Estimated by a model fitted to DFT

monoclinic hafnia (P21/c), Cu-on-Hf substitution complexed with a Mo-on-Hf substitution; estimated HSE06 hybrid DFT (remark: shallow levels aren't counted); (2−/3−) level relative to the valence band maximum 4.03 eV